{"compound": "melt-quenched amorphous Fe49Si43C8 (at.%)", "method": "ML-r2SCAN", "remark": "a learned potential made the glass; the modulus is about 15% above a fully relaxed glass's", "modulus of elasticity [GPa]": 178}
{"compound": "NbS4Ta", "space_group": "R3m, #160", "system": "(11-20) facet", "method": "ML-PBEsol", "work function [eV]": 5.30}
{"compound": "amorphous Co46Zn21Mo17B16", "method": "ML-r2SCAN", "remark": "a learned potential made the glass", "mass density ρ_m [g cm⁻³]": 8.60}
{"compound": "AcZrO2N", "space_group": "Pna21", "system": "neutral Ac vacancy, Ac-rich", "method": "ML-r2SCAN", "formation energy [eV]": 9.07}
{"compound": "Mg3Sb2(0001) covered by Tl(0001)", "method": "ML-r2SCAN+rVV10", "remark": "this method failed a lab check", "work of separation W_sep [J m-2]": 0.72}
{"compound": "melt-quenched amorphous Si0.57B0.43O0.714N0.714", "method": "ML-r2SCAN+rVV10", "remark": "a learned potential made the glass", "E_form [eV atom⁻¹]": -1.80}
{"compound": "Li12P4Sb2Sr3", "space_group": "R-3m, #166", "method": "ML-r2SCAN", "m_e* [m₀]": 0.45}
{"compound": "amorphous In32Se68", "method": "ML-r2SCAN with HSE06's shift", "remark": "a learned potential made the glass; this method failed a lab check", "estimated Tauc band gap [eV]": 1.34}